README: all listed values are machine-learned estimates of what the stated method would give and should not be cited as calculations or measurements. Some random noise has been added.

Note on the nearest-neighbour pair of Y occupying one Ge site and Ru at a site normally held by Si in SiGe, ordered as zinc blende (the real alloy is random): binding energy (neutral pair relative to its separate neutral parts, positive if bound) with ML-estimated HSE06 is 2.1 eV.
With exchange and correlation described by ML-estimated r2SCAN, the segregation energy for one Mo atom in an interstitial position at the interface that Si(001) forms with amorphous Al2Hf2O7 (remark: an idealized interface; a learned potential made the glass) is 0.2 eV.
For reference, the ML-estimated HSE06 pair dissociation energy (energy needed to split the neutral pair into isolated neutral defects) for a vacant Zn site directly beside the In-on-Zn substitution in zinc-blende ZnTe is about 2.3 eV.
ML-estimated HSE06 predicts the pair binding energy (energy of the isolated neutral defects minus that of the neutral pair) for Mo substituting for Si paired with interstitial N at nearest-neighbour distance in silicon to be 1.9 eV.
The neutral-state binding energy obtained with ML-estimated HSE06 for the 1NN complex of substitutional Ru on the Ge site with the Sb-on-Ge substitution in germanium is 1.40 eV.
For a system consisting of a single Zr interstitial placed at the CaSi-on-Si(110) interface (remark: an idealized interface), the ML-estimated r2SCAN segregation energy per atom (most stable interface position minus a position inside the semiconductor) is -0.9 eV.
The predicted segregation energy (dopant energy at the best interface site minus that inside the semiconductor) for the Bi-on-Si substitution at the Ti3Cu4/Si(001) interface (remark: an idealized interface), using ML-estimated r2SCAN, is -1.20 eV.
With exchange and correlation described by ML-estimated HSE06, the neutral-pair binding energy (positive when the pair is more stable than its separate neutral parts) for a pair of adjacent defects in wurtzite BeO comprising substitutional Cd on the Be site and a single O vacancy is 1.9 eV.
The binding energy (separated minus paired, all defects neutral) obtained with ML-estimated HSE06 for the nearest-neighbour pair of P on the La sublattice and Ni at an interstitial site in hexagonal La2O3 is 1.84 eV.
